# Estimates from a network trained on simulations

We ran ML-r2SCAN on GdO6Rb3Sc2 (P6_3/mcm) and found that its F_vib including zero-point energy at 200 K is 32.6 meV/atom.
We ran ML-r2SCANh on Ga8O32PTa7 (Cm) and found that its density ρ is 7.41 g cm⁻³.